These calculated values have been blurred a little, so none is exact.

Using approximate r2SCAN+rVV10 with HSE06 band edges, we find that the valence band step from CaMg2As2 to Ba3As2O8 for R-3m Ba3As2O8(0001) on P-3m1 CaMg2As2(0001) is -3.46 eV.
The entry for the rhombohedral KNdTe2(10-11)/monoclinic Ag2ZnSiO4(010) heterojunction (remark: 4f levels left out) records the approximate r2SCAN+rVV10 with HSE06 band edges valence band step from Ag2ZnSiO4 to KNdTe2 as 1.94 eV.
When the cubic HfO2(111)/tetragonal HfGeO4(112) heterojunction is treated with approximate r2SCAN+rVV10 with HSE06 band edges, the valence band step from HfGeO4 to HfO2 is 0.22 eV.
We report the approximate r2SCAN+rVV10 with HSE06 band edges valence band step from TbN to Lu2O3 for Ia-3 Lu2O3(100) on Fm-3m TbN(100) (remark: 4f levels left out) as about -2.73 eV.
Turning to the cubic AlAs(110)/monoclinic Ca3WO6(10-1) heterojunction, the approximate r2SCAN+rVV10 with HSE06 band edges valence band step from Ca3WO6 to AlAs amounts to 3.2 eV.
Q: What is the approximate r2SCAN+rVV10 with HSE06 band edges valence band step from Bi2TeO6 to Si for Fd-3m Si(100) on Cmce Bi2TeO6(010)? A: about 1.64 eV.
What does approximate r2SCAN+rVV10 with HSE06 band edges give for the valence band step from LaYO3 to InP of F-43m InP(110) on Pnma LaYO3(100)? 2.25 eV.
In approximate r2SCAN+rVV10 with HSE06 band edges, the valence band step from Cs2TeCl6 to ZnSnSb2 associated with I-42d ZnSnSb2(110) on Fm-3m Cs2TeCl6(110) is 2.67 eV.
For the tetragonal Ga2AsP(100) [zincblende (110)]/cubic LaAlO3(110) heterojunction, we find the approximate r2SCAN+rVV10 with HSE06 band edges valence band step from LaAlO3 to Ga2AsP to be 4.28 eV.
With exchange and correlation described by approximate r2SCAN+rVV10 with HSE06 band edges, the valence band step from CdTe to InOF for the orthorhombic InOF(011)/cubic CdTe(110) heterojunction is about -2.26 eV.
Next is the 4H SiC(11-20)/cubic Bi4Ge3O12(100) heterojunction, where approximate r2SCAN+rVV10 with HSE06 band edges puts the valence band step from Bi4Ge3O12 to SiC at 0.9 eV.
Based on approximate r2SCAN+rVV10 with HSE06 band edges, the valence band step from SrSi6N8 to Zr3GeO8 for the tetragonal Zr3GeO8(101)/orthorhombic SrSi6N8(110) heterojunction is estimated at about -1.55 eV.
According to approximate r2SCAN+rVV10 with HSE06 band edges, the valence band step from Bi4Si3O12 to Lu2O3 for the cubic Lu2O3(110)/cubic Bi4Si3O12(110) heterojunction equals about 0.55 eV.
